Estimates from a network trained on simulations for real and hypothetical materials (not calculations):

We ran ML-r²SCAN+rVV10 on melt-quenched amorphous silicon-carbon-hydrogen (44 at.% Si, 31 at.% C and 25 at.% H, 2.568 g/cc) (remark: a learned potential made the glass) and found that its Young's modulus E is 200 GPa. When melt-quenched amorphous silicon aluminum oxynitride (Al/(Si+Al) = 0.1, N/(N+O) = 0.58) is calculated with ML-r²SCAN+rVV10 (remark: a learned potential made the glass), the Young's modulus E is 185 GPa. When amorphous In72Sc19Sb9 oxide is calculated with ML-r²SCAN+rVV10 (remark: a learned potential made the glass), the Young's modulus E is 112 GPa. We ran ML-r²SCAN+rVV10 on melt-quenched amorphous Se0.41Ge0.22Te0.19S0.18 (remark: a learned potential made the glass) and found that its Young's modulus E is 15.0 GPa. We ran ML-r²SCAN+rVV10 on melt-quenched amorphous Zr0.74Ta0.26O2.13 (remark: a learned potential made the glass) and found that its Young's modulus E is 128 GPa. We ran ML-r²SCAN+rVV10 on melt-quenched amorphous Ca0.78Ti0.22O1.22 (remark: a learned potential made the glass) and found that its Young's modulus E is 76 GPa. We ran ML-r²SCAN+rVV10 on melt-quenched amorphous Sn0.44In0.26Ga0.24Si0.06O1.75 (remark: a learned potential made the glass) and found that its Young's modulus E is 118 GPa. When amorphous Te48La25Nb20Zr7 oxide is calculated with ML-r²SCAN+rVV10 (remark: a learned potential made the glass), the Young's modulus E is 56 GPa. When amorphous Ni56Al44 oxynitride with 47% N is calculated with ML-r²SCAN+rVV10 (remark: a learned potential made the glass), the Young's modulus E is 140 GPa. When melt-quenched amorphous Se0.58W0.2Sb0.15Ge0.07 is calculated with ML-r²SCAN+rVV10 (remark: a learned potential made the glass), the Young's modulus E is 30.8 GPa. We ran ML-r²SCAN+rVV10 on melt-quenched amorphous Nb0.53Al0.21Ba0.16B0.1O1.95 (remark: a learned potential made the glass) and found that its Young's modulus E is 66 GPa. When melt-quenched amorphous C7H3 (3.299 g/cc) is calculated with ML-r²SCAN+rVV10 (remark: a learned potential made the glass), the Young's modulus E is 695 GPa.